| Crystal | Space group | Method | Average linear thermal expansion coefficient at room temperature [ppm/K] |
|---|---|---|---|
| VO(SO4) | Cc | ML-r2SCAN | 11.6 |